Machine-learning estimates, not calculations

Calculations on the Vac_O-Mn_i complex in HfO2 (hafnium(IV) oxide) (space group Pca2_1) with ML-estimated HSE06 yield an Eb (energy released on pairing) for (Vac_O-Mn_i)⁴⁻ formed from Vac_O²⁻ + Mn_i²⁻ of 0.92 eV.